{"formula": "Ge₃Ga", "sg": "C2/m, No. 12", "xc": "ML-r2SCAN meta-GGA", "N(E_F) [per eV per atom]": 0.047}
{"formula": "Ag2CoGeO4", "sg": "Pc", "case": "at 300 K", "xc": "ML-r²SCAN+U", "κ_L along c [W/(m K)]": 0.9}
{"formula": "BaSc₂S₂", "sg": "I4/mmm, No. 139", "xc": "ML-r²SCAN+rVV10", "cohesive energy [eV atom⁻¹]": 5.1}
{"formula": "P6/mmm MgB2(0001) on P42/nmc ZrO2(001)", "xc": "ML-r²SCAN+rVV10 with HSE06 band edges", "remark": "this method failed a lab check", "hole Schottky barrier [eV]": 4.8}
{"formula": "TaCr12CoSnC9", "sg": "P4mm", "xc": "ML-r2SCAN meta-GGA", "Poisson ratio": 0.23}
{"formula": "RbCu₅PdP₂", "sg": "Fmm2, No. 42", "xc": "ML-r2SCAN meta-GGA", "total magnetic moment per atom [μB per atom]": 0.00}
{"formula": "La2Y2Te3Se3", "sg": "Pc", "xc": "ML-r²SCAN+rVV10", "V/N [Å3/atom]": 30}
{"formula": "K₂NiPtO₄", "sg": "P2/c, No. 13", "xc": "ML-HSE06 hybrid DFT", "predicted direct band gap [eV]": 3.5}
{"formula": "HfTiMoZn", "sg": "P4mm", "xc": "ML-r2SCAN meta-GGA", "transverse wave speed c_T [km/s]": 2.1}
{"formula": "MgBeGe₂N₄", "sg": "I4̄, No. 82", "xc": "ML-r²SCAN shifted to the HSE06 gap", "refractive index for 589 nm light polarised normal to the c axis": 2.2}
{"formula": "Hf₈C₄O₃", "sg": "C2/m, No. 12", "xc": "ML-r2SCAN meta-GGA", "modulus of elasticity in tension [GPa]": 339}
{"formula": "MgErAlO₄", "sg": "Imma, No. 74", "xc": "ML-HSE06 hybrid DFT", "remark": "4f levels left out", "predicted direct band gap [eV]": 5.6}
{"formula": "RbBaUBr₆", "sg": "I4₁/a, No. 88", "xc": "ML-r²SCAN+U+rVV10", "ZPE [meV atom⁻¹]": 16}
{"formula": "SnCrZn₄", "sg": "F4̄3m, No. 216", "xc": "ML-r2SCAN meta-GGA", "reflectance at 450 nm [%]": 66}
{"formula": "Lu₂Cu₃W₈Al₆", "sg": "R3̄m, No. 166", "xc": "ML-r2SCAN meta-GGA", "total density of states (TDOS) at E_F [per eV per atom]": 0.47}
{"formula": "HfZr₆Ga₁₅Pd₂", "sg": "P4/mmm, No. 123", "xc": "ML-r2SCAN meta-GGA", "DOS at the Fermi level (SOC included) [per eV per atom]": 0.30}
{"formula": "ZrGeSeS₃", "sg": "Cmc2₁, No. 36", "xc": "ML-r²SCAN+rVV10 and r²SCAN", "longitudinal piezoelectric g constant maximised over direction [mV m/N]": 40}
{"formula": "Y₇Ga₁₆Sb", "sg": "Amm2, No. 38", "xc": "ML-r2SCAN meta-GGA", "total magnetic moment per atom [μB per atom]": 0.00}
{"formula": "Ni₃Co₅Te₁₆", "sg": "P2/m, No. 10", "xc": "ML-r2SCAN meta-GGA", "lowest Drude plasma frequency [eV]": 2.0}
{"formula": "V2O2(SO4)", "sg": "I-4m2", "xc": "ML-r²SCAN+rVV10 and r²SCAN", "highest electromechanical coupling constant K² (thickness mode) [%]": 1.1}
{"formula": "Zn₄Ga₂Cu₃Si₂Au₇", "sg": "P3m1, No. 156", "xc": "ML-r2SCAN meta-GGA", "Ranganathan–Ostoja-Starzewski anisotropy index": 2.2}
{"formula": "Cd₇ZnTe₈", "sg": "F4̄3m, No. 216", "case": "substitutional Li on the Cd site", "xc": "ML-HSE06 hybrid DFT", "remark": "further charges may be stable", "trap depth E_c − E_t (0/1-) [eV]": 1.5}
{"formula": "Cs4Cr3Se14", "sg": "C2/c", "xc": "ML-r²SCAN+rVV10", "splitting of the top two valence bands [eV]": 0.00}
{"formula": "Ti3NbBiC2", "sg": "P-6m2", "xc": "ML-r2SCAN meta-GGA", "V/N [Å3/atom]": 15}
{"formula": "CrSiSe₃", "sg": "R3̄, No. 148", "xc": "ML-r²SCAN+rVV10 shifted to the HSE06 gap", "refractive index for 589 nm light polarised normal to the c axis": 3.6}
{"formula": "Zr₆Zn₉FePd₃Au", "sg": "P4/mmm, No. 123", "xc": "ML-r2SCAN meta-GGA", "ε_2^inter(0.75 eV)": 48}
{"formula": "MgBeTeSe", "sg": "R3m", "xc": "ML-r²SCAN+rVV10 and r²SCAN", "Fröhlich coupling constant α for electrons": 0.6}
{"formula": "Ba₃FeAsO₇", "sg": "R3, No. 146", "case": "at a temperature of 300 K", "xc": "ML-r²SCAN+U", "heat-capacity-weighted relative anharmonic linewidth (% of phonon frequency)": 3.4}
{"formula": "Fe(110)–Mo₂N(101) interface", "xc": "ML-r²SCAN+rVV10", "separation between the metal and substrate slabs [Å]": 1.5}
{"formula": "NaNpGeO₅", "sg": "Pc, No. 7", "xc": "ML-r2SCAN meta-GGA", "gap to the next-higher conduction band in the same spin channel [eV]": 0.0}
{"formula": "TiCu3P2", "sg": "C2/m", "xc": "ML-r²SCAN+rVV10", "energy of the lowest non-ferromagnetic order relative to the ferromagnetic state [meV per magnetic atom]": -1}
{"formula": "MgPd3Si4", "sg": "P21/m", "xc": "ML-r2SCAN meta-GGA", "ε_2^inter(1.25 eV)": 16}